| crystal | symmetry | case | functional | remark | result |
|---|---|---|---|---|---|
| Hf₂ErGe₂ | Cmmm | (311) surface | an ML model of the study of adsorption in HSE06 (starting from r2SCAN's structures) | - | E_ads of OH (HSE06) -2.6 eV |
| P-3m1 PtTe2(0001) on Fd-3m SrPd2(100) | - | - | ML-r2SCAN+rVV10 | this method failed a lab check | separation work 1.5 J/m^2 |
| Li₂ThPt₂ | R3̄m | (101̄1) surface | ML-DFT (r2SCAN) | - | surface energy per unit area 1.0 J/m^2 |
| aluminum monoselenide | I4̄ | (112) surface | ML-r2SCAN+rVV10 | - | surface energy per unit area 0.5 J/m^2 |
| SrCaFe₄O₇ | Cc | - | ML-r2SCAN+U and HSE06 | - | ε(0) 15 |
| Re(0001)/YVO₄(100) | - | - | ML-r2SCAN+rVV10 with HSE06 band edges | - | ΦBn 0.5 eV |
| Ta₅Ge₅Te₆Ir₈ | P1 | - | ML-r2SCAN+rVV10 | - | plasma frequency 1.7 eV |
| Sr₂ThSn₂Te₇ | P1 | - | ML-DFT (r2SCAN) | - | isotropic average of the lattice thermal conductivity tensor at 300 K without isotopic disorder (phonon Boltzmann equation, r2SCAN meta-GGA) 0.5 W/m·K |
| AlGaP (Al fraction 0.875)/GaAsP (P fraction 0.0625) heterojunction on a (001) AlP substrate | - | - | ML-HSE06 + spin-orbit coupling | this method failed a lab check | electron barrier from the first layer into the second layer 0.5 eV |
| SnTi in contact with a-Al₂O₃, with 2 O/nm² at the interface | - | - | ML-DFT (r2SCAN) | a learned potential made the glass; this method failed a lab check | Φm,eff 4.1 eV |
| Re₃Pd in contact with a-Al₂O₃ | - | - | ML-DFT (r2SCAN) | a learned potential made the glass | unrelaxed Wad 1.4 J/m^2 |
| Sc2ZrPd5 | Pbam | - | ML-DFT (r2SCAN) | - | formation energy per atom -0.8 eV atom⁻¹ |
| Sr₂(La₂O₄)Br₂·2H₂O | C2/m | - | ML-DFT (r2SCAN) | - | ε(0) 12 |
| Cu₇Ni₁₇Sb₇P | Fd3̄m | (111) surface | ML-DFT (r2SCAN) | - | work function φ 4.7 eV |
| MnGa₂Al | Pnma | - | ML-DFT (PBEsol) | - | bulk modulus 118 GPa |
| La₂(CN₂)₃ | C2/c | - | ML-r2SCAN+rVV10 | - | mh 2.1 m_e |
| cesium tungstate | Pnma | - | ML-r2SCAN+rVV10 | - | predicted electronic band gap 5.5 eV |
| a-Ta–W–La–O (12.8 at.% Ta, 9.6 at.% W, 6.7 at.% La and 70.9 at.% O) | - | - | ML-DFT (r2SCAN) | a learned potential made the glass | static relative permittivity εr 15 |
| Na₃Cd₁₁ | Immm | (001) surface | ML-RPBE | - | surface energy per unit area 0.3 J/m^2 |
| Cu(111)/Al-terminated Ti₂AlC(0001) | - | - | ML-r2SCAN+rVV10 | this method failed a lab check | ideal work of separation (W_sep) 3.3 J/m^2 |
| Pt(111)/CaO(001) | - | - | ML-r2SCAN+rVV10 with HSE06 band edges | - | ΦBn 3.4 eV |
| NaErS₂(101̄4)/tetragonal BaTiO₃(110) junction | - | - | ML-r2SCAN+rVV10 with HSE06 band edges | 4f levels left out | hole barrier from the film into the substrate 2.0 eV |
| CaGeN₂(110)/triclinic HfZrO₄(110) [baddeleyite (110)] junction | - | - | ML-r2SCAN+rVV10 with HSE06 band edges | - | hole barrier from the film into the substrate 1.7 eV |
| AlAsP (P fraction 0.0625)/In₀.₂₅Ga₀.₇₅As₀.₈₁₂₅P₀.₁₈₇₅ heterojunction on a (110) In₀.₅Al₀.₅As₀.₃₁₂₅P₀.₆₈₇₅ substrate | - | - | ML-HSE06 + spin-orbit coupling | this method failed a lab check | hole barrier from the first layer into the second layer -0.5 eV |
| LiRuRhSn | F4̄3m | (210) surface | ML-RPBE | - | RPBE-calculated nitrogen adsorption energy ΔE_N* -0.5 eV |
| tungsten disulphide | R3m | S_W–W_S double antisite, charge: 0 | ML-r2SCAN+rVV10 | - | E_f (close antisite pair) 9.8 eV |
| SrAl3Zn2PdAu | P-6 | - | ML-DFT (r2SCAN) | - | formation energy per atom -0.5 eV atom⁻¹ |
| Ca₃Al₁₄O₂₄ | Cm | N substituting for O | ML-hybrid DFT (HSE06) | further charges may be stable | trap level Et − Ev (0/−) 1.6 eV |
| double-layer Ti₂PTe₂ | - | - | ML-r2SCAN+rVV10 | this method failed a lab check | interfacial work of separation 0.37 J/m^2 |
| CdTi(BO₃)₂ | R3̄ | (011̄2) surface | an ML model of the study of adsorption in HSE06 (starting from r2SCAN's structures) | - | Ead of H using HSE06 0.3 eV |
| La₉In₇Ge₁₄BC | C2/m | - | ML-DFT (r2SCAN) | - | formation energy per atom -0.6 eV atom⁻¹ |
| Li₂GaBS₄ | I4̄ | - | ML-DFT (r2SCAN) | - | CBM effective mass 0.6 m_e |